# Neural-network predictions for known or invented materials (not calculations)

We ran ML-DFT (r2SCAN) on Sr3Al2P (space group P4132, #213) and found that its mean sound speed is 2.95 km/s.
We ran ML-DFT (r2SCAN) on Sc2GeTiN (space group P4/mmm, #123) and found that its mean sound speed is 4.46 km/s.
When Sc3Au4Zn2 (space group Amm2, #38) is calculated with ML-DFT (r2SCAN), the mean sound speed is 2.04 km/s.
We ran ML-DFT (r2SCAN) on Th2N (space group R-3m, #166) and found that its mean sound speed is 2.08 km/s.